Machine-learning estimates, not calculations

wurtzite zinc(II) oxide, N-S pair (N<sub>O</sub>–S<sub>O</sub>) / ML-predicted hybrid DFT (HSE06) / E<sub>bind</sub> for (N<sub>O</sub>–S<sub>O</sub>)′ from N<sub>O</sub>′ + S<sub>O</sub><sup>×</sup> (energy cost of separating the pair): -0.02 eV